Estimated by a model fitted to DFT

At the surrogate HSE06 level, Ni on the Si sublattice and Al at a site normally held by C side by side in 4H-SiC shows a reaction energy gain for Al_C(-1) + Ni_Si(-1) → Al_C–Ni_Si(-2) of 0.27 eV.
According to estimated HSE06, the Ca_Ga-N_i complex in beta-Ga2O3 has a pair binding energy (Ca_Ga(-1) + N_i(+2) → Ca_Ga–N_i(+1)) of 1.13 eV.